Estimates, from a fitted model

ML-estimated κ_L [W/(m K)]:
YNiAs | 5.3
SbTeN [P4/nmm, tetragonal] | 2.96
Sn2BiSe5 | 0.79
TaGeRu | 4.89
Ba2EuAs2 | 1.16
CoBiPd0.068Pt0.782 | 1.63
Ba3AlSb3 | 0.86
Yb0.94Os0.5Fe3.5Sb12.07 | 1.18
Rb3BSbAs3 | 0.61
Ti1.108Ni1.222Sb0.99As0.01 | 5.1
Y3SmN4 | 7.4
BaCd5Sb4 | 0.69
TiAlGe | 8.3
NdZn2Sb2 | 2.66
ZrCo0.96Ir0.04Sb | 12.3
ordered Ba0.5Sr0.5CaSn | 1.06